Sc12SnSe6S5 (Amm2), neutral Se vacancy, Se-rich | ML-r²SCAN+rVV10 | formation energy 4.10 eV
monoclinic GeAs (2 0 -1) surface (C2/m), from the bulk band edges | ML-HSE | ionization potential 4.91 eV
cubic NiGa2O4 (Fd-3m), neutral O vacancy defect (v_O), O-rich | ML-r²SCAN | formation energy 5.06 eV
GaP–Al0.375In0.625As heterointerface on a (110) InP substrate | ML-HSE06+SOC (remark: this method failed a lab check) | hole barrier from the first layer into the second 0.02 eV
monolayer PtSe2 on Re(0001) | ML-r²SCAN+rVV10 | unrelaxed work of separation 1.74 J/m²
CaBiFeHfO6 (R3), (2-1-13) surface | ML-r²SCAN+U | surface energy 1.16 J/m²
interface between a-Hf0.8Sm0.2O1.9 and 4H-SiC | ML-r²SCAN with hybrid band edges (remark: a learned potential made the glass; this method failed a lab check; 4f levels left out) | electron barrier 0.71 eV
monoclinic Rb2SiH2F4 (0 0 1) surface (C2/m) | ML-r²SCAN | ionization potential 6.11 eV
triclinic C14H13CoNO7 (P-1) | ML-r²SCAN and HSE06 | electronic permittivity 2.94
hexagonal Sn5Mg3F12 (P-62m) | ML-HSE | predicted band gap 2.54 eV
amorphous Si–As–Se (12 at.% Si, 7 at.% As and 81 at.% Se) | ML-r²SCAN with HSE06's shift (remark: a learned potential made the glass; this method failed a lab check) | predicted Tauc gap 1.65 eV
tetragonal ZnIn2O2F4 (P42/mnm) | ML-r²SCAN+rVV10 | mean electron effective mass 0.33 electron masses
orthorhombic Pd2Rh3Al (Cmmm) | ML-r²SCAN | plasma frequency 4.58 eV
tetragonal TlPb2Ta3O10 (P4/mmm), neutral O vacancy defect (v_O), O-rich | ML-r²SCAN | formation energy 4.84 eV
amorphous AsSe (atomic ratio As:Se = 10:90) | ML-r²SCAN (remark: a learned potential made the glass) | static dielectric constant 8.8
monolayer MoSe2 on Ta2Se | ML-r²SCAN+rVV10 with HSE06 band edges (remark: this method failed a lab check) | electron barrier 0.29 eV